# Learned estimates of DFT results for materials that may not exist (not first-principles results)

| Crystal | Space group | Method | Plasma frequency [eV] |
|---|---|---|---|
| Y₂ScSe₃ | Immm, #71 | ML-r2SCAN | 5.6 |
| Mg3Pd3Sb | Cmmm | ML-r2SCAN | 4.8 |